Machine-learning estimates, not calculations

ML-r2SCAN+rVV10 predicts that Ag (100) (Fm-3m)/In2O3 (110) (Ia-3) (remark: this method failed a lab check: work of separation) has a W_sep of 1.3 J/m². ML-r2SCAN+rVV10 predicts that Pd (100) (Fm-3m)/Os (10-10) (P6_3/mmc) has a W_sep of 5 J/m². ML-r2SCAN+rVV10 predicts that V3B2 (110) (P4/mbm)/Ni3Ge (110) (Pm-3m) has a W_sep of 5.5 J/m². ML-r2SCAN+rVV10 predicts that CuAu3 (110) (Pm-3m)/Be (0001) (P6_3/mmc) has a W_sep of 2.8 J/m². ML-r2SCAN+rVV10 gives Pm-3m NbIr3(111) on P21/c MoO2(10-1) a W_sep of 2.7 J/m². ML-r2SCAN+rVV10 predicts that GdTaO4 (010) (P2/c)/K2PdCl4 (100) (P4/mmm) has a W_sep of 0.3 J/m². ML-r2SCAN+rVV10 predicts that NbP (101) (I4_1md)/Zn2V2O7 (021) (C2/m) (remark: this method failed a lab check: work of separation) has a W_sep of 1.6 J/m². ML-r2SCAN+rVV10 predicts that I41md TaP(103) on Cmc21 MoP2(010) has a W_sep of 1.7 J/m².